ML-r2SCAN+rVV10 gives P63mc GaN(11-20) on I-42d CaGeN2(110) (remark: this method failed a lab check) a work of separation W_sep of 2.5 J/m^2.

ML-r2SCAN gives a largely disordered PdY gate on a-Al2O3, interfacial oxygen 2 nm⁻² (remark: a learned potential made the glass; this method failed a lab check) an effective metal work function of 3.3 eV.

ML-r2SCAN predicts that CuHgInS3 (space group P21, #4) has a lattice contribution to the thermal conductivity at 300 K (directional average, single isotope per element, r2SCAN + BTE) of 1.3 W/(m K).

ML-r2SCAN with HSE06's shift gives a-Te23.1Al17.5O33.3N26.1 (remark: a learned potential made the glass; this method failed a lab check) an estimated band gap energy by the Tauc method of 2.9 eV.

ML-r2SCAN gives a film of RhBi on Ge(110) a γ_int of 0.1 J/m^2.

ML-r2SCAN predicts that Zr3ZnN (space group Cmcm, #63) (remark: without LO-TO splitting) has a top zone-centre optical mode of 508 1/cm.

an ML model of the study of adsorption in HSE06+D4 (starting from r2SCAN's structures) gives a SbInTe(001) slab (space group Pnma, #62) a ΔE_ads(OH) at the HSE06-D4 level of 0.8 eV.

ML-HSE06 gives a-Si22.2Y9.8Mg4.4O63.6 (remark: a learned potential made the glass) an estimated energy gap including band tails of 5.8 eV.

ML-r2SCAN+U+rVV10 predicts that Zn2CoF6 (space group C2/c) has a hole effective mass of 22 m_e.

ML-r2SCAN predicts that Sr2PtIr3Ge4 (space group P-4m2) has an estimated E_gap of 0.0 eV.

ML-r2SCAN predicts that a TiBi6O12(100) slab (space group P-1, #2) has an E_vac − E_VBM of 4.9 eV.

ML-r2SCAN gives Sr3LiZn2Ag3F12 (space group P4/mmm, #123) an intraband plasma frequency of 2.2 eV.

ML-r2SCAN+rVV10 with HSE06 band edges gives monolayer HfS2 on Rh(111) (remark: this method failed a lab check) an n-type Schottky barrier of 0.6 eV.

ML-r2SCAN predicts that a film of Pt on Ga2AsSb(001) has a γ_int of -1.2 J/m^2.

ML-r2SCAN+rVV10 predicts that the Cu(111)/monolayer ZrNCl junction has an unrelaxed work of adhesion of 0.4 J/m^2.

ML-r2SCAN with HSE06's shift gives a-Ta12.2Hf7.6Si6.1P4.6O69.5 (remark: a learned potential made the glass; this method failed a lab check) an estimated band gap energy by the Tauc method of 5.1 eV.

ML-r2SCAN+rVV10 with HSE06 band edges gives a film of Cu(111) on GaAs(110) (remark: this method failed a lab check) an n-type Schottky barrier of 0.6 eV.

ML-r2SCAN predicts that a Li2IrSb(100) slab (space group F-43m, #216) has an electron work function of 3.4 eV.

ML-r2SCAN+rVV10 with HSE06 band edges predicts that Fm-3m PtIn2(111) on Pbcm PbO(100) (remark: this method failed a lab check) has an n-type Schottky barrier of 0.9 eV.

ML-r2SCAN predicts that Dy4CdO7 (space group P42nm, #102) has an ε(0) of 16.

ML-r2SCAN+rVV10 gives strontium fluorobromide (space group P4/nmm, #129) (at 300 K) a lattice thermal conductivity without isotope scattering of 2.9 W/(m K).

ML-r2SCAN+rVV10 gives the interface between Fe(110) and SnO2(110) (remark: this method failed a lab check) a work of separation W_sep of 2.3 J/m^2.

ML-r2SCAN+rVV10 gives Cu5OS4 (space group Cmc21, #36) (remark: without LO-TO splitting) a top zone-centre optical mode of 536 1/cm.

ML-GW (G0W0@r2SCAN) gives CaGe7N10 (space group Pc) an estimated E_gap of 4.1 eV.